Approximate values: calculated results with some random noise added.

The approximate r2SCAN top of the highest hop in which the guest moves for In migration by the vacancy mechanism in Ag (Fm-3m, fcc, on Ag's site, paired with a vacancy of Ag) is 0.0 eV.
When diffusion of the Nb_Au-V_Au complex in gold is treated with approximate r2SCAN, the top of the highest hop in which the guest moves is about 1.4 eV.
For the top of the highest hop in which the guest moves for vacancy-mediated vanadium diffusion on the molybdenum sublattice in molybdenum, the approximate r2SCAN value is 1.6 eV.
Q: What is the approximate r2SCAN top of the highest hop in which the guest moves for diffusion of the C_N-V_N complex in zirconium nitride (Fm-3m, rock-salt)? A: about 4.70 eV.
Within approximate r2SCAN, the top of the highest hop in which the guest moves for diffusion of the Mo_Au-V_Au complex in gold comes to 1.36 eV.
The approximate HSE06 number for the top of the highest hop in which the guest moves of diffusion of the Sr_Ge-V_Ge complex in germanium dioxide (P42/mnm, rutile, charge state -6) (remark: The guest and the vacancy have formal charges of one sign, so they may repel, and be kept together only by the definition) is about 2.52 eV.
As for diffusion of the P_As-V_As complex in aluminum arsenide (charge state -1), the top of the highest hop in which the guest moves with approximate r2SCAN comes out at 2.38 eV.
